Estimated by a model fitted to DFT

Task: estimate the ML-estimated r2SCAN+rVV10 result for KMgF3(100) (Pm-3m) on top of PbI2(0001) (P63mc) [4H polytype].
Answer: separation work 0.19 J m-2

Task: estimate the ML-estimated r2SCAN+rVV10 result for BaCu2Se2(101) (Pnma) on top of PbSe(111) (Fm-3m).
Answer: separation work 0.72 J m-2

Task: estimate the ML-estimated r2SCAN+rVV10 result for Fm-3m Ar(111) on C2/c LuNbO4(22-1).
Answer: separation work 0.17 J m-2

Q: What does ML-estimated r2SCAN+rVV10 give for NiGe(011) (Pnma) on top of Sr3P2O8(01-15) (R-3m) (remark: this method failed a lab check: work of separation)?
A: The separation work is 0.77 J m-2.

Q: What does ML-estimated r2SCAN+rVV10 give for TaO2(110) (P42/mnm) on top of CuCl(110) (F-43m) (remark: this method failed a lab check: work of separation)?
A: The separation work is 0.56 J m-2.

Q: What does ML-estimated r2SCAN+rVV10 give for Mo2B(211) (I4/mcm) on top of TiAlN2(110) (P4/mmm) [rock salt (100)]?
A: The separation work is 2.54 J m-2.

Task: estimate the ML-estimated r2SCAN+rVV10 result for Pt(111) deposited on β-NaFeO2-structured MgSiN2(100) (remark: this method failed its lab check).
Answer: ideal work of separation (W_sep) 2.5 J m-2

Q: What does ML-estimated r2SCAN+rVV10 give for Pt5Se4(001) (P21/c) on top of ZnS(110) (F-43m) (remark: this method failed a lab check: work of separation)?
A: The separation work is 0.61 J m-2.

Task: estimate the ML-estimated r2SCAN+rVV10 result for PaAs(100) (Fm-3m) on top of Co(0001) (P63/mmc).
Answer: separation work 3.79 J m-2

Q: What does ML-estimated r2SCAN+rVV10 give for AuSn(10-11) (P63/mmc) on top of NaF(100) (Fm-3m) (remark: this method failed a lab check: work of separation)?
A: The separation work is 0.37 J m-2.

Q: What does ML-estimated r2SCAN+rVV10 give for Cu(111) (Fm-3m) on top of SnS2(0001) (P-3m1) (remark: this method failed a lab check: work of separation)?
A: The separation work is 1.1 J m-2.

Q: What does ML-estimated r2SCAN+rVV10 give for P63/mmc La(0001) on P4bm Ba2TiSi2O8(100) (remark: this method failed a lab check: work of separation)?
A: The separation work is 1.33 J m-2.

Task: estimate the ML-estimated r2SCAN+rVV10 result for P63/mmc Be(0001) on Pm-3m AuZn(111).
Answer: separation work 2.31 J m-2

Q: What does ML-estimated r2SCAN+rVV10 give for HfSiS(001) (P4/nmm) on top of BaPd(111) (Cmcm)?
A: The separation work is 0.96 J m-2.

Task: estimate the ML-estimated r2SCAN+rVV10 result for I-42d CuAlS2(110) on Pna21 ZnCl2(010).
Answer: separation work 0.64 J m-2

Task: estimate the ML-estimated r2SCAN+rVV10 result for Be(0001) on O-ended PdCoO2(0001) (delafossite structure) (remark: this method has passed no lab check, and failed one on pairs that react).
Answer: ideal work of separation (W_sep) 3.67 J m-2

Task: estimate the ML-estimated r2SCAN+rVV10 result for Hf2Si(101) (I4/mcm) on top of Zr(0001) (P63/mmc).
Answer: separation work 3.61 J m-2

Task: estimate the ML-estimated r2SCAN+rVV10 result for FeAl3Si2(001) (Pbcn) on top of Pa(110) (I4/mmm).
Answer: separation work 3.24 J m-2

Task: estimate the ML-estimated r2SCAN+rVV10 result for Pm-3m ZrRh3(100) on I-42d CuInSe2(101) (remark: this method failed a lab check: work of separation).
Answer: separation work 2.6 J m-2

Q: What does ML-estimated r2SCAN+rVV10 give for Th(110) (Fm-3m) on top of ScB2(10-11) (P6/mmm)?
A: The separation work is 2.7 J m-2.

Q: What does ML-estimated r2SCAN+rVV10 give for Ta2GaC(0001) (P63/mmc) on top of SrZnF4(101) (I41/a) (remark: this method failed a lab check: work of separation)?
A: The separation work is 2.02 J m-2.

Task: estimate the ML-estimated r2SCAN+rVV10 result for NbO(100) (Pm-3m) on top of Sr2Nb2O7(010) (Cmc21) (remark: this method failed a lab check: work of separation).
Answer: separation work 2.15 J m-2

Q: What does ML-estimated r2SCAN+rVV10 give for Ta2C(0001) (P-3m1) on top of Co(100) (Fm-3m)?
A: The separation work is 5.28 J m-2.

Q: What does ML-estimated r2SCAN+rVV10 give for YGe(001) (Cmcm) on top of NiSb(10-10) (P63/mmc)?
A: The separation work is 1.59 J m-2.

Q: What does ML-estimated r2SCAN+rVV10 give for Pm-3m LuPd(100) on Pm-3m Sr3BiN(100) (remark: this method failed a lab check: work of separation)?
A: The separation work is 1.19 J m-2.

Q: What does ML-estimated r2SCAN+rVV10 give for TiAl(001) (P4/mmm) on top of Rh2P(100) (Fm-3m)?
A: The separation work is 6.78 J m-2.

Q: What does ML-estimated r2SCAN+rVV10 give for Im-3m Ta(110) on Fm-3m Co2MnGa(110)?
A: The separation work is 4.9 J m-2.

Task: estimate the ML-estimated r2SCAN+rVV10 result for P-3m1 Ag2F(10-10) on P42/mnm IrO2(101).
Answer: separation work 1.43 J m-2

Q: What does ML-estimated r2SCAN+rVV10 give for Nb(110) (Im-3m) on top of ZnSnSb2(101) (I-42d) (remark: this method failed a lab check: work of separation)?
A: The separation work is 2.34 J m-2.

Q: What does ML-estimated r2SCAN+rVV10 give for VIr3(110) (Pm-3m) on top of ZrW2(110) (Fd-3m)?
A: The separation work is 6.85 J m-2.

Task: estimate the ML-estimated r2SCAN+rVV10 result for Zr(0001) (P63/mmc) on top of LaPb3(100) (Pm-3m).
Answer: separation work 2.35 J m-2

Q: What does ML-estimated r2SCAN+rVV10 give for P63/mmc Sr(10-10) on P2/c GdTaO4(11-1) (remark: this method failed a lab check: work of separation)?
A: The separation work is 1.14 J m-2.